Machine-learning estimates, not calculations

At the ML-predicted HSE06 hybrid DFT level, a Ge_Zn-Sb_Zn pair in ZnSe (remark: shallow levels aren't counted) shows a (3+/1+) charge transition level above the VBM of 1.04 eV.

According to surrogate r2SCAN meta-GGA, Ga migration by the interstitial mechanism in Si2N2O in Cmc21 (orthorhombic, charge +3) has a migration barrier of 0.71 eV.